Estimated by a model fitted to DFT

{"formula": "monoclinic HfO2", "sg": "P21/c", "case": "1NN complex of a single Hf interstitial with the H_i defect", "xc": "ML-predicted HSE06", "remark": "shallow levels aren't counted", "E(-1/-2) − E_VBM [eV]": 5.6}